Output of a DFT surrogate for real and hypothetical materials (not simulated directly)

## Ca₃Zn₃TcO₈ in No. 140
ML-r2SCAN results
remark: without LO-TO splitting
highest optical phonon frequency at Γ: 690 1/cm

## PbSbSeSF in C2/m
ML-HSE06+D3 results
remark: without LO-TO splitting
highest optical phonon frequency at Γ: 353 1/cm

## La₃HfP₄ in No. 65
ML-r2SCAN results
remark: without LO-TO splitting
highest optical phonon frequency at Γ: 300 1/cm

## NaAlGe2O6 in Pmc21
ML-PBE0 results
remark: without LO-TO splitting
highest optical phonon frequency at Γ: 951 1/cm

## Ca₂ScNbO₆ in No. 4
ML-r2SCAN results
remark: without LO-TO splitting
highest optical phonon frequency at Γ: 796 1/cm

## NiRuTeO6 in Imm2
ML-r2SCAN+U results
remark: without LO-TO splitting
highest optical phonon frequency at Γ: 752 1/cm

## RaLiP in No. 110
ML-r2SCAN+rVV10 results
remark: without LO-TO splitting
highest optical phonon frequency at Γ: 327 1/cm

## RbMnHfF₇ in No. 63
ML-PBEsol+U results
remark: without LO-TO splitting
highest optical phonon frequency at Γ: 595 1/cm

## Fe₄Ag₃As₂AuSe₈ in No. 146
ML-r2SCAN results
remark: without LO-TO splitting
highest optical phonon frequency at Γ: 261 1/cm

## Si₉P₈Os₂Pd₂ in No. 148
ML-r2SCAN results
remark: without LO-TO splitting
highest optical phonon frequency at Γ: 513 1/cm

## In4Cr2O9 in P-3c1
ML-r2SCAN+U results
remark: without LO-TO splitting
highest optical phonon frequency at Γ: 670 1/cm

## SrTi₂O₆ in No. 162
ML-r2SCAN results
remark: without LO-TO splitting
highest optical phonon frequency at Γ: 737 1/cm

## PdGa₂Te₄ in No. 87
ML-r2SCAN results
remark: without LO-TO splitting
highest optical phonon frequency at Γ: 228 1/cm

## Ba₂ZnN₂ in No. 139
ML-r2SCAN results
remark: without LO-TO splitting
highest optical phonon frequency at Γ: 689 1/cm

## BiFe in No. 194
ML-r2SCAN+rVV10 results
remark: without LO-TO splitting
highest optical phonon frequency at Γ: 229 1/cm

## Rb₃AgW₂O₈ in No. 15
ML-r2SCAN results
remark: without LO-TO splitting
highest optical phonon frequency at Γ: 942 1/cm

## K4Mg2OSe3 in Cm
ML-r2SCAN results
remark: without LO-TO splitting
highest optical phonon frequency at Γ: 518 1/cm

## C₁₂H₆N₄ in No. 15
ML-r2SCAN results
remark: without LO-TO splitting
highest optical phonon frequency at Γ: 3304 1/cm

## Cs₃RbCa₆As₃Au₇ in No. 47
ML-r2SCAN results
remark: without LO-TO splitting
highest optical phonon frequency at Γ: 228 1/cm

## Hf₇Zr₇Ge₁₁ in No. 9
ML-r2SCAN results
remark: without LO-TO splitting
highest optical phonon frequency at Γ: 275 1/cm

## Ca₄GeSi in No. 166
ML-r2SCAN results
remark: without LO-TO splitting
highest optical phonon frequency at Γ: 234 1/cm

## UTi₇Co₈Bi₈ in No. 11
ML-HSEsol results
remark: without LO-TO splitting
highest optical phonon frequency at Γ: 299 1/cm

## MgAu₂GeTe₄ in No. 23
ML-r2SCAN+rVV10 results
remark: without LO-TO splitting
highest optical phonon frequency at Γ: 268 1/cm

## Zn₃CoFe₈O₁₆ in No. 115
ML-r2SCAN+U results
remark: without LO-TO splitting
highest optical phonon frequency at Γ: 661 1/cm

## MgF₂ in No. 225
ML-r2SCAN results
remark: without LO-TO splitting
highest optical phonon frequency at Γ: 410 1/cm

## Li₃CuS₈ in No. 12
ML-r2SCAN+rVV10 results
remark: without LO-TO splitting
highest optical phonon frequency at Γ: 530 1/cm

## Ba2HfNO6 in P21/c
ML-r2SCAN+U results
remark: without LO-TO splitting
highest optical phonon frequency at Γ: 998 1/cm

## Mn₂₈Zn₄C₇N in No. 189
ML-r2SCAN results
remark: without LO-TO splitting
highest optical phonon frequency at Γ: 651 1/cm

## NaGaO2 in I-42d
ML-r2SCAN results
remark: without LO-TO splitting
highest optical phonon frequency at Γ: 697 1/cm

## TiCrTe₃F in No. 156
ML-r2SCAN+rVV10 results
remark: without LO-TO splitting
highest optical phonon frequency at Γ: 359 1/cm

## PClF2 in Ama2
ML-HSEsol results
remark: without LO-TO splitting
highest optical phonon frequency at Γ: 877 1/cm

## Er₂OsCd in No. 123
ML-r2SCAN results
remark: without LO-TO splitting
highest optical phonon frequency at Γ: 169 1/cm